## a-SiO2-MgO-Al2O3 (29.4 mol% MgO and 13 mol% Al2O3, balance SiO2)
ML-r²SCAN results
remark: a learned potential made the glass
formation energy per atom: -2.96 eV/atom

## Si2Ni3Pd3Pb4 (space group Pmm2)
ML-r2SCAN+rVV10 results
shear modulus μ: 34.6 GPa

## crystalline Ti3TaC4/a-HfSiO4 stack
ML-r²SCAN results
remark: a learned potential made the glass; this method failed a lab check
gate electrode EWF: 4.61 eV

## YTiB4 (space group I4/mmm)
ML-r²SCAN results
predicted band-gap energy: 0.00 eV